Formula; Symmetry; Theory; E_form [eV/atom]
La2RhAg3Al4; P-4m2; ML-r2SCAN; -0.5
Er3Sc11Mn2Ru6; P63/mmc; ML-r2SCAN; -0.4
Sr4AsNb2TeO12; I4/mmm; ML-r2SCAN; -2.6
BaSn2O5; Cmce; ML-r2SCAN; -2.2
FeTi3PO10; Imma; ML-HSE06; -2.7
Mg3AsN; R-3c; ML-r2SCAN; -0.9
Tb4Ni3Rh; P-6m2; ML-r2SCAN; -0.5
RhSc2Co9; R-3m; ML-r2SCAN; -0.1
PaTaB2; P63/mmc; ML-r2SCAN; -0.5
La6Se2S; P21/c; ML-r2SCAN; -1.5
HgZn2Se3; P1; ML-r²SCAN+rVV10; -0.6
CdGa2As2S7; R32; ML-r2SCAN; -0.5